# Predictions of a model fitted to DFT for possibly hypothetical materials

At the ML-r2SCAN+rVV10 level, RbLiThS3 (Cmcm) shows an estimated minimum direct band gap with spin-orbit coupling of 3.26 eV.
At the ML-HSE06 hybrid DFT level, NaAcBe2H8 (P-3) shows an estimated minimum direct band gap with spin-orbit coupling of 5.07 eV.